# ML estimates for known or invented materials (not first-principles results)

Pm-3m AuZn (110)/F-43m aluminum arsenide (110) stack by ML-r2SCAN+rVV10 with HSE06 band edges (remark: this method failed a lab check) => electron barrier 0.93 eV
P-6m2 tungsten mononitride (0001) on a F-43m silicon carbide (110) substrate by ML-r2SCAN+rVV10 (remark: this method failed a lab check) => work of separation 5.13 J/m²
SiGe (Ge fraction 0.5625)/AlSc (Sc fraction 0.40625) heterojunction, strained to Si<sub>0.5</sub>Ge<sub>0.5</sub> (001) by ML-HSE06+SOC (remark: this method failed a lab check) => electron barrier from the first layer into the second 0.00 eV
C<sub>12</sub>H<sub>16</sub>O<sub>5</sub> (space group P-1, no. 2), V<sub>O</sub> migration, ion charge: -2, path: the easiest by ML-HSE06 on a learned potential's paths => migration barrier 1.06 eV
MoBi<sub>2</sub> (space group C2/m, no. 12) by ML-r2SCAN (remark: without LO-TO splitting) => top optical phonon 244 cm-1
In0.1875Ga0.8125As/GaAs0.875Sb0.125 on GaAs(110) by ML-HSE06+SOC (remark: this method failed a lab check) => electron barrier from the first layer into the second 0.14 eV
BaTiO3/SrHf0.5Ti0.5O3 on CaHf0.25Ti0.75O3(001) by an ML model of a dielectric-dependent hybrid+SOC (remark: this method failed a lab check) => electron barrier from the first layer into the second 1.00 eV
ordered Sr<sub>5</sub>Sn<sub>1.2</sub>Ge<sub>0.8</sub>As<sub>6</sub> (space group Pc, no. 7) by ML-r2SCAN => shear modulus 25.5 GPa
amorphous Ho0.9Ca0.1O1.45 on GaN by ML-r2SCAN with hybrid band edges (remark: a learned potential made the glass; this method failed a lab check; 4f levels left out) => electron barrier 1.29 eV
Na2PtSe2 (space group Immm) by ML-r2SCAN+rVV10 => mean electron mass 0.47 m_e
ordered Cu<sub>3</sub>Sn<sub>0.75</sub>Si<sub>0.25</sub> (space group P4/mmm, no. 123) by ML-r2SCAN => predicted band gap 0.00 eV
Ni<sub>2</sub>CaO<sub>3</sub> (space group Pmmn, no. 59), V<sub>Ca</sub> migration, ion charge: 2, path: the easiest by ML-r2SCAN on a learned potential's paths => migration barrier 1.50 eV